Surrogate-model predictions

According to ML-predicted r2SCAN+rVV10, P63/mmc Be(10-10) on Fd-3m LiZn(110) has a work of separation of 2.45 J/m2.
At the ML-predicted r2SCAN+rVV10 level, hexagonal YSi2(10-10) deposited on B3 AlSb(100) (remark: this method failed a lab check: work of separation) shows a work of separation of 1.05 J/m2.
At the ML-predicted r2SCAN+rVV10 level, tetragonal Pd4S(001) deposited on tetragonal Si3Ge(110) [diamond structure (100)] (remark: this method failed a lab check: work of separation) shows a work of separation of 3.96 J/m2.
At the ML-predicted r2SCAN+rVV10 level, Pmmn TaNi3(010) on P-3m1 PdTe2(0001) shows a work of separation of 2.68 J/m2.
At the ML-predicted r2SCAN+rVV10 level, hexagonal YB2(11-20) deposited on cubic AgBr(100) (remark: this method failed a lab check: work of separation) shows a work of separation of 1.77 J/m2.
According to ML-predicted r2SCAN+rVV10, C11b TaNi2(001) deposited on antifluorite Rh2P(110) has a work of separation of 3.77 J/m2.
According to ML-predicted r2SCAN+rVV10, cubic SrTl(110) deposited on rhombohedral PdCoO2(0001) has a work of separation of 3.65 J/m2.
According to ML-predicted r2SCAN+rVV10, cubic CoSi2(110) deposited on orthorhombic Ru5Si3(100) has a work of separation of 4.19 J/m2.
At the ML-predicted r2SCAN+rVV10 level, cubic ZnAl2O4(110) deposited on α-CaF2(110) shows a work of separation of 1.24 J/m2.
At the ML-predicted r2SCAN+rVV10 level, Fm-3m Rh2P(111) on P63/mmc Lu(10-10) shows a work of separation of 3.64 J/m2.
According to ML-predicted r2SCAN+rVV10, Ag(111) deposited on In2O3(0001) (corundum type) (remark: this method failed a lab check: a work of adhesion's change between two substrates) has a work of separation of 1.21 J/m2.
According to ML-predicted r2SCAN+rVV10, orthorhombic Pd3B(010) deposited on body-centered cubic V(110) has a work of separation of 4.39 J/m2.
According to ML-predicted r2SCAN+rVV10, cubic ScN(100) deposited on rhombohedral RbDyO2(0001) has a work of separation of 0.27 J/m2.
According to ML-predicted r2SCAN+rVV10, cubic ErSb(100) deposited on cubic PbS(110) (remark: this method failed a lab check: work of separation) has a work of separation of 0.72 J/m2.
At the ML-predicted r2SCAN+rVV10 level, Pnnm NiSb2(010) on C2/m Zn2V2O7(021) (remark: this method failed a lab check: work of separation) shows a work of separation of 0.73 J/m2.
At the ML-predicted r2SCAN+rVV10 level, CuAu-type NbIr(100) deposited on inverse perovskite Ti3InN(111) shows a work of separation of 5.01 J/m2.
At the ML-predicted r2SCAN+rVV10 level, cubic ScS(100) deposited on trigonal Ti3O(10-11) shows a work of separation of 1.76 J/m2.
According to ML-predicted r2SCAN+rVV10, P-3m1 Ni2In3(01-11) on P63/mcm Ti5Si3(0001) has a work of separation of 2.83 J/m2.
At the ML-predicted r2SCAN+rVV10 level, monoclinic XeF4(10-2) deposited on cubic ZnSe(100) shows a work of separation of 0.84 J/m2.
At the ML-predicted r2SCAN+rVV10 level, Pt(001) deposited on Fe2P-type Pd2Si(10−11) (remark: this method has passed no lab check, and failed one on pairs that react) shows a work of separation of 3.73 J/m2.
According to ML-predicted r2SCAN+rVV10, rhombohedral MoB2(10-14) deposited on cubic TiN(100) has a work of separation of 2.41 J/m2.
According to ML-predicted r2SCAN+rVV10, hexagonal MoC(10-10) deposited on Cu3Au-type VIr3(111) has a work of separation of 5.34 J/m2.
At the ML-predicted r2SCAN+rVV10 level, P63mc CdS(10-10) on R-3m RbLuS2(0001) shows a work of separation of 0.34 J/m2.
According to ML-predicted r2SCAN+rVV10, β-Co(111) deposited on orthorhombic BaBr2(101) (remark: this method failed a lab check: work of separation) has a work of separation of 0.63 J/m2.
According to ML-predicted r2SCAN+rVV10, AgMg(110) deposited on delafossite-type PdCoO2(01−12) (remark: this method has passed no lab check, and failed one on pairs that react) has a work of separation of 2.05 J/m2.
According to ML-predicted r2SCAN+rVV10, P3121 IrGe4(10-11) on R-3m Ti8C5(01-12) has a work of separation of 2.85 J/m2.
At the ML-predicted r2SCAN+rVV10 level, Im-3m W(111) on Fm-3m KH(110) (remark: this method failed a lab check: work of separation) shows a work of separation of 1.38 J/m2.
According to ML-predicted r2SCAN+rVV10, Pm-3n Nb3Te(100) on Fm-3m Cu(110) has a work of separation of 3.58 J/m2.
At the ML-predicted r2SCAN+rVV10 level, orthorhombic Pb2OClF(010) deposited on kesterite-type Cu2ZnGeTe4(001) shows a work of separation of 0.38 J/m2.
At the ML-predicted r2SCAN+rVV10 level, Cmm2 V2MoO8(010) on Pm-3m BaSnO3(100) shows a work of separation of 1.17 J/m2.
At the ML-predicted r2SCAN+rVV10 level, cubic HfN(100) deposited on hexagonal TaB2(10-12) shows a work of separation of 4.15 J/m2.
According to ML-predicted r2SCAN+rVV10, P63/mmc Be(0001) on Pm-3m LaB6(111) has a work of separation of 2.33 J/m2.